Surrogate-model predictions

ML-HSE06 gives substitutional boron on the zirconium sublattice paired with interstitial sodium in HfZrO4 [Pc] (an ordered alloy) a binding energy for all-neutral constituents of 5.44 eV.

ML-HSE06 predicts that a nearest-neighbor pair of substitutional Re on the Al sublattice and substitutional Li on the Al sublattice in wurtzite AlN has a binding energy (Fermi level at the valence band's top) of 0.11 eV.

ML-HSE06 gives a Sc_Sn substitution beside Nb replacing a Sn atom in cassiterite (SnO2) a binding energy for E_F pinned at mid-gap of 0.78 eV.

ML-estimated HSE06 predicts that nitrogen replacing a silicon atom beside substitutional magnesium on the silicon sublattice in β-Si3N4 has a binding energy evaluated at the conduction band's bottom of -2.52 eV.